Cd₃Li₂RbF₉ (P4₂/nmc); ML-r²SCAN shifted to the HSE06 gap; estimated onset energy in excess of the band gap E_g: 0.846 eV